# Neural-network predictions for possibly hypothetical materials (not simulated directly)

Calculations on CaMgBeN<sub>2</sub> [P3] with ML-DFT-r2SCAN yield an estimated band gap E<sub>g</sub> of 2.56 eV.